an ML model of the study of a defect (r2SCAN, against HSE06's band edges, with one trapped carrier's self-interaction removed) gives P vacancy in Na2UO2(P2O7) (space group Pna21) (remark: further charges may be stable) a defect formation energy (DFE) with EF at the center of the band gap, under defect-favoring growth conditions of 6.40 eV.
ML-r2SCAN+rVV10 with HSE06 band edges predicts that Br on Se's site in CdGa4Se6 (space group I4/mmm) (in the growth that favours it most) (remark: further charges may be stable) has a formation energy with the Fermi level at midgap of 0.45 eV.
an ML model of the study of a defect (r2SCAN, against HSE06's band edges) gives Co on Ge's site in GeSiS4 (space group I-4) (remark: further charges may be stable) a defect formation energy (DFE) with EF at the center of the band gap, under defect-favoring growth conditions of 1.47 eV.
ML-r2SCAN with HSE06 band edges gives lanthanum at the barium position in barium copper sulfide fluoride (BaCuSF) (space group P4/nmm, no. 129) (growth conditions giving the lowest defect formation energy) (remark: further charges may be stable) a formation energy with the Fermi level at midgap of 0.93 eV.
ML-r2SCAN with HSE06 band edges predicts that aluminum at the beryllium position in Ca4BeSe5 (space group I-4m2, no. 119) (growth conditions giving the lowest defect formation energy) (remark: further charges may be stable) has a formation energy with the Fermi level at midgap of -0.46 eV.
ML-r2SCAN with HSE06 band edges gives interstitial H in MgB4 (space group Pnma) (in the growth that favours it most) (remark: further charges may be stable) a formation energy with the Fermi level at midgap of 2.13 eV.
ML-r2SCAN+rVV10 with HSE06 band edges gives interstitial hydrogen in Cs2Ni3S4 (space group P6_3/mmc, no. 194) (growth conditions giving the lowest defect formation energy) (remark: further charges may be stable) a formation energy with the Fermi level at midgap of 1.56 eV.
ML-r2SCAN with HSE06 band edges gives magnesium at the scandium position in scandium trifluoride (ScF3) (space group Pm-3m, no. 221) (growth conditions giving the lowest defect formation energy) (remark: further charges may be stable) a formation energy with the Fermi level at midgap of -0.77 eV.